ML estimates for real and hypothetical materials:

amorphous SiO2/HfO2 with an oxide layer of 75% U and 25% Pm by ML-r2SCAN meta-GGA (remark: a learned potential made the glass; this method failed a lab check; the HfO2 is largely crystalline) → V_th shift -0.233 V
amorphous SiO2/HfO2 with a mixed-oxide dipole layer (75% V, 25% Eu) by ML-r2SCAN meta-GGA (remark: a learned potential made the glass; this method failed a lab check; the HfO2 is largely crystalline) → V_th shift -0.255 V
amorphous SiO2/HfO2 with a mixed-oxide dipole layer (50% Ca, 50% Ce) by ML-r2SCAN meta-GGA (remark: a learned potential made the glass; this method failed a lab check; the HfO2 is largely crystalline) → V_th shift -0.632 V
amorphous SiO2/HfO2 with a mixed-oxide dipole layer (50% Mg, 50% P) by ML-r2SCAN meta-GGA (remark: a learned potential made the glass; this method failed a lab check; the HfO2 is largely crystalline) → V_th shift -0.319 V
amorphous SiO2–HfO2 dielectric stack whose tungsten oxide interlayer contains 3.6×10¹⁴ cations per square centimetre by ML-r2SCAN meta-GGA (remark: a learned potential made the glass; this method failed a lab check; the HfO2 is largely crystalline) → V_th shift -0.222 V
amorphous SiO2–HfO2 dielectric stack whose molybdenum oxide interlayer contains 10.9×10¹⁴ cations per square centimetre by ML-r2SCAN meta-GGA (remark: a learned potential made the glass; this method failed a lab check; the HfO2 is largely crystalline) → V_th shift -0.245 V
amorphous SiO2/HfO2 with a mixed-oxide dipole layer (50% Lu, 50% Sr, 10.9×10¹⁴ cations/cm²) by ML-r2SCAN meta-GGA (remark: a learned potential made the glass; this method failed a lab check; the HfO2 is largely crystalline) → V_th shift -0.751 V
amorphous SiO2/HfO2 with an oxide layer of 50% In and 50% W by ML-r2SCAN meta-GGA (remark: a learned potential made the glass; this method failed a lab check; the HfO2 is largely crystalline) → V_th shift -0.205 V
amorphous SiO2/HfO2 with an oxide layer of 75% Tl and 25% Hg by ML-r2SCAN meta-GGA (remark: a learned potential made the glass; this method failed a lab check; the HfO2 is largely crystalline) → V_th shift -1.072 V
amorphous SiO2/HfO2 with a mixed-oxide dipole layer (50% Gd, 50% Li, 3.6×10¹⁴ cations/cm²) by ML-r2SCAN meta-GGA (remark: a learned potential made the glass; this method failed a lab check; the HfO2 is largely crystalline) → V_th shift -0.703 V
amorphous SiO2/HfO2 with a mixed-oxide dipole layer (75% Tm, 25% Li) by ML-r2SCAN meta-GGA (remark: a learned potential made the glass; this method failed a lab check; the HfO2 is largely crystalline) → V_th shift -0.487 V
amorphous SiO2/HfO2 with a mixed-oxide dipole layer (75% C, 25% Nb) by ML-r2SCAN meta-GGA (remark: a learned potential made the glass; this method failed a lab check; the HfO2 is largely crystalline) → V_th shift -0.431 V